Estimated by a model fitted to DFT

RuAs2 (001) on a 4H SiC (0001)B substrate was studied in ML-estimated r2SCAN+rVV10, where its ideal work of separation equals 3.36 J m-2. Within ML-estimated r2SCAN+rVV10, Ru5Si3 (010) on a Rb2HgO2 (101) substrate (remark: this method failed a lab check: work of separation) is found to have an ideal work of separation of 0.92 J m-2. Within ML-estimated r2SCAN+rVV10, P6/mmm ThNi2(10-11) on Fm-3m HfB12(100) is found to have an ideal work of separation of 3.97 J m-2. a film of Na (110) on ReB2 (11−20) was studied in ML-estimated r2SCAN+rVV10 (remark: this method has passed no lab check, and failed one on pairs that react), where its ideal work of separation equals 1.83 J m-2. Within ML-estimated r2SCAN+rVV10, Cmcm ScSi(010) on P21/c MoO2(010) is found to have an ideal work of separation of 2.13 J m-2. Within ML-estimated r2SCAN+rVV10, Co2Si (101) on a Na (110) substrate is found to have an ideal work of separation of 1.58 J m-2. PtSn2 (111) on an Y6WO12 (11-20) substrate was studied in ML-estimated r2SCAN+rVV10 (remark: this method failed a lab check: work of separation), where its ideal work of separation equals 0.82 J m-2. Pm-3m LuPd(110) on P63/mcm Zr5Si3(10-10) was studied in ML-estimated r2SCAN+rVV10, where its ideal work of separation equals 2.86 J m-2.